Estimates for ideal, clean interfaces

Formula  Functional  Remark  Result
film of Ba(110) on CeO2(111)  ML-predicted r2SCAN+rVV10  this method failed a lab check: a work of adhesion's change between two substrates  work of separation (WoS) 2.04 J m-2
Im-3m W(110) on P42/mnm ZnSb2O6(100)  ML-predicted r2SCAN+rVV10  this method failed a lab check: work of separation  work of interfacial separation 4.12 J m-2
V3Sb(111) on Re(0001)  ML-predicted r2SCAN+rVV10  -  work of interfacial separation 4.62 J m-2
Re(10-10) on perovskite CaSnO3(010)  ML-predicted r2SCAN+rVV10  this method failed a lab check: work of separation  work of interfacial separation 2.4 J m-2
Mo5Ge3(101) on ilmenite-type CaSnO3(0001)  ML-predicted r2SCAN+rVV10  this method failed a lab check: work of separation  work of interfacial separation 1.17 J m-2
Mo2C(101) on Ag3Sn(001)  ML-predicted r2SCAN+rVV10  -  work of interfacial separation 2.62 J m-2
Zr2Ni(211) on Ti2GaN(0001)  ML-predicted r2SCAN+rVV10  -  work of interfacial separation 4.09 J m-2
CuAu3(111) on SrNb4O6(001)  ML-predicted r2SCAN+rVV10  -  work of interfacial separation 1.5 J m-2
Ti3B4(001) on ZrPtGe(001)  ML-predicted r2SCAN+rVV10  -  work of interfacial separation 3.54 J m-2
WC(11-20) on trigonal SiO2(01-11)  ML-predicted r2SCAN+rVV10  this method failed a lab check: work of separation  work of interfacial separation 1.95 J m-2
Os(10-10) on Bi2O2Te(101)  ML-predicted r2SCAN+rVV10  this method failed a lab check: work of separation  work of interfacial separation 2.06 J m-2
K3Bi(10-10) on CuInS2(101)  ML-predicted r2SCAN+rVV10  -  work of interfacial separation 0.73 J m-2
PtSe2(0001) on RhSi(110)  ML-predicted r2SCAN+rVV10  -  work of interfacial separation 0.82 J m-2
film of Cr(110) on Si-ended W5Si3(110)  ML-predicted r2SCAN+rVV10  this method has passed no lab check, and failed one on pairs that react  work of separation (WoS) 3.62 J m-2
NaH(100) on La4Ti3O12(10-14)  ML-predicted r2SCAN+rVV10  -  work of interfacial separation 0.66 J m-2
P-6m2 WC(10-10) on P4/mmm TaRu(101)  ML-predicted r2SCAN+rVV10  -  work of interfacial separation 5.24 J m-2